Compound, Space group, Functional, Remark, Result
Tm(IO3)3, R-3, ML-r2SCAN+rVV10, -, hole mass 6 m₀
C12H10ClCuN6, P-1, ML-r2SCAN+rVV10, -, effective mass of electrons 6 m₀
MgGe2O5, P-1, ML-r2SCAN, -, electronic part of the relative permittivity (ε_el) 3.5
InxGa1−xP (x = 0.8125)/InP heterojunction (substrate: GaAs(001)), -, ML-HSE06 + SOC, this method failed a lab check, conduction band offset E_c(InP) − E_c(In0.8125Ga0.1875P) -0.1 eV